Surrogate-model predictions

formula, case, method, fixed-charge binding energy (q = -4) [eV]
monoclinic HfO2, magnesium on the hafnium site beside iron on the hafnium site, estimated HSE06, -0.73